The following values are all machine-learning estimates of the named functional's results, rather than calculations or measurements. Some random noise has been added.

Using ML-predicted r²SCAN, we find that the segregation energy per dopant atom for interstitial Ti at an interface site in the yttrium (hcp)/silicon(110) stack (remark: an idealized interface) is about -2.2 eV.
The ML-predicted r²SCAN best-site segregation energy (interface minus semiconductor interior) for the C_i defect at the interface between trichromium silicide (A15) and silicon(001) (remark: an idealized interface) is -2.1 eV.
For B on a host lattice site at the buried interface of europium disilicide-covered germanium(110) (remark: an idealized interface), we find the ML-predicted r²SCAN segregation energy per atom (most stable interface position minus a position inside the semiconductor) to be -0.9 eV.
Density functional theory with ML-predicted r²SCAN puts the interface segregation energy (lowest-energy interface site minus semiconductor bulk site) for an interface between ScZn$_{12}$ and silicon(111) containing an extra Pd atom between lattice sites (remark: an idealized interface) at -1.9 eV.
Property: dopant segregation energy (best interface site relative to the semiconductor interior, negative if the interface is preferred); system: a single Ru interstitial located at the silicon(110)/BaGe$_{6}$ (relaxed from COD 4341768) boundary (remark: an idealized interface); ML-predicted r²SCAN value: -1.0 eV.
